All values below are estimates from a machine-learned model of what the named method would give, not calculations or measurements. Some random noise has been added.

The ML-predicted DFT (r2SCAN) dopant segregation energy (best interface site relative to the semiconductor interior, negative if the interface is preferred) for one Se atom in place of a host Ge atom at the buried interface of Cd-covered Ge(001) (remark: an idealized interface) is -2.0 eV.
Estimated binding energy of the complex (neutral pair from neutral constituents, energy cost of separating the pair) for Te substituting for O paired with Sc at an interstitial site in InGaZnO4 (IGZO) (P2/m, modeled as an ordered alloy) (ML-predicted hybrid DFT (HSE06)): -0.1 eV.
For a system consisting of the interface between Au(111) and YVO$_4$(100) (zircon type) containing 11.2 atoms of O per square nanometre (remark: this method failed a lab check: a work of adhesion's change between two substrates), the ML-predicted r²SCAN+rVV10 relaxed film-substrate work of separation is about 0.8 J m-2.
We report the ML-predicted hybrid DFT (HSE06) association energy (positive if bound) for neutral pair from neutral constituents for Ti on Ga's site next to Zn on Ga's site in CuAu-I ordered InGaAs2 (P-4m2, an ordered alloy) as 1.06 eV.
System: a pair made of manganese at the germanium position and chromium at the germanium position in zinc blende SiGe (alloy with ordered site occupancy); functional: ML-predicted hybrid DFT (HSE06); E_bind (positive if bound) for neutral defects: about 0.45 eV.
ML-predicted hybrid DFT (HSE06) binding energy for neutral defects (positive = bound) for a Mo_Ge-Zr_Ge pair in diamond-cubic germanium: about 1.6 eV.
The ML-predicted hybrid DFT (HSE06) value of the binding energy (positive if they attract) (between neutral defects) for a Cu–Pd defect pair (Cu$_{\mathrm{Zr}}$–Pd$_{\mathrm{i}}$) in zircon-type ZrSiO$_{4}$ is 6.8 eV.
As for the Bi_Ge–O_Ge complex in α-germanium, the pairing energy for neutral defects (energy cost of separating the pair) with ML-predicted hybrid DFT (HSE06) comes out at 1.4 eV.
In the ML-predicted DFT (r2SCAN) description of a substitutional P atom located at the SiGe(110)/Pt$_7$Cu boundary (remark: an idealized interface), the segregation energy (minimum dopant energy over interface sites minus its energy within the semiconductor) is -1.0 eV.
Based on ML-predicted hybrid DFT (HSE06), the pair binding energy for neutral pair from neutral constituents (energy cost of separating the pair) for Ru on Si's site next to Zr on Ge's site in zinc-blende SiGe (F-43m, an ordered alloy) is estimated at 1.3 eV.
Note on a vacancy with one P and two Sb on neighbouring lattice sites in diamond cubic Si: total association energy (energy released when the vacancy and all dopants come together, all species neutral) with ML-predicted hybrid DFT (HSE06) is 5.1 eV.
The ML-predicted DFT (r2SCAN) data give the interfacial work of separation (both surfaces relaxed, impurity retained by the one that binds it more strongly) for the Na(110)-on-B-terminated MoB$_2$(0001) (rhombohedral MoB$_2$ type) interface carrying 4.2 atoms/nm² of Si (remark: not checked against measurements) as about 1.41 J m-2.
Method: ML-predicted hybrid DFT (HSE06); property: incremental interstitial binding energy; structure: interstitial Fe trapped by a vacancy whose nearest neighbours include three As in α-germanium (remark: all defects neutral); value: 2.99 eV.
ML-predicted DFT (r2SCAN) puts the segregation energy for interstitial vanadium at the a-Sc$_{0.9}$Al$_{0.1}$O$_{1.5}$/Si(001) interface (remark: an idealized interface; a learned potential made the glass) at -1.2 eV.
The ML-predicted r²SCAN+rVV10 value of the work of separation for a layer of Cu(111) on a substrate of HfO$_2$($\bar{1}$11) (baddeleyite structure) with a sheet density of 1.1e15 B atoms per cm² sandwiched between them (remark: this method failed a lab check: a work of adhesion's change between two substrates) is 1.21 J m-2.
The ML-predicted DFT (r2SCAN) dopant segregation energy for the Zr interstitial in the interfacial region of YAu (relaxed from COD 1510318)/Si(110) (remark: an idealized interface) is about -2.1 eV.
